About these data: all values are estimated by a machine-learned model of the named method and are neither calculated nor measured. Some random noise has been added.

Estimated r²SCAN predicts the best-site segregation energy for a single Pt interstitial at the junction of PdGe and Si(111) (remark: an idealized interface) to be -1.34 eV.
The table lists the estimated r²SCAN best-site segregation energy for interstitial C at the interface between Pt7Cu (relaxed from COD 9017665) and Si(110) (remark: an idealized interface) as about -2.1 eV.
Modelling As substituting for Si at the interface that Si(111) forms with Gd5Si3 (remark: an idealized interface) with estimated r²SCAN, one finds that the interfacial segregation energy is about -1.6 eV.
Estimated r²SCAN predicts the segregation energy (minimum dopant energy over interface sites minus its energy within the semiconductor) for P on the Si sublattice at the junction of TiAl2 (relaxed from COD 1528043) and Si(110) (remark: an idealized interface) to be -0.87 eV.
The segregation energy (best interface site versus semiconductor bulk, negative values favour pile-up) for Bi at a site normally held by Si at the boundary between Si(110) and a film of Re (remark: an idealized interface), according to estimated r²SCAN, is about -1.0 eV.
This section concerns Au at an interstitial site at the Sc3Si5 (AlB2 type with ordered vacancies)/SiGe(110) interface (remark: an idealized interface), whose best-site segregation energy in estimated r²SCAN is -2.8 eV.
We consider the Ta0.8Zr0.2O2.4/SiGe3(001) heterointerface hosting the N interstitial (remark: an idealized interface; a learned potential made the glass), for which the estimated r²SCAN segregation energy (best interface site versus semiconductor bulk, negative values favour pile-up) is -1.8 eV.
